{"formula": "SrNdMgTaO6", "sg": "Pc", "case": "(010) surface", "xc": "ML-DFT-r2SCAN", "remark": "4f levels left out", "IP [eV]": 6.09}
{"formula": "Ca₂Fe₂O₅ (dicalcium ferrite)", "sg": "R-3m", "case": "(01-18) surface plane", "xc": "ML-r2SCAN+rVV10", "IP [eV]": 4.27}
{"formula": "(111) LiAlSi₂O₆ surface", "sg": "P2₁/c", "xc": "ML-DFT-r2SCAN", "IP [eV]": 7.22}
{"formula": "(100) Ca₂GaTaO₆ surface", "sg": "P2₁/m", "xc": "ML-DFT-r2SCAN", "IP [eV]": 6.34}
{"formula": "Rb4BaI6", "sg": "R-3c", "case": "(11-20) surface", "xc": "ML-DFT-r2SCAN", "IP [eV]": 5.80}
{"formula": "Cs9KBeH12", "sg": "P-42m", "case": "(001) surface", "xc": "ML-DFT-r2SCAN", "IP [eV]": 3.09}
{"formula": "MgSnSb2", "sg": "I-42d", "case": "(001) surface", "xc": "ML-DFT-r2SCAN", "IP [eV]": 4.97}
{"formula": "(10-10) Lu₃KSiSe₇ surface", "sg": "P6₃", "xc": "ML-DFT-r2SCAN", "IP [eV]": 5.00}
{"formula": "(001) Si₂S surface", "sg": "P2/m", "xc": "ML-r2SCAN+rVV10", "IP [eV]": 5.07}
{"formula": "(110) CeSn₂N₄ surface", "sg": "P4₁22", "xc": "ML-DFT-r2SCAN", "IP [eV]": 4.78}
{"formula": "MgSnO3", "sg": "R-3", "case": "(0001) surface", "xc": "ML-DFT-r2SCAN", "IP [eV]": 6.25}
{"formula": "La3AlSe6", "sg": "Cmc21", "case": "(150) surface", "xc": "ML-r2SCAN+rVV10", "IP [eV]": 5.14}